Calculated results with some random noise added

Q: What does approximate HSE06 give for S occupying one O site as a nearest neighbour of substitutional In on the Ga site in β-Ga2O3 (remark: In_Ga–S_O(+4) may not be converged)?
A: The thermodynamic +4/+2 level above the valence band is 0.69 eV.

Q: What does approximate HSE06 give for Cl on C's site next to Sc on Si's site in 4H-SiC [P63mc]?
A: The location of ε(+1/0) above the valence band edge is 2.27 eV.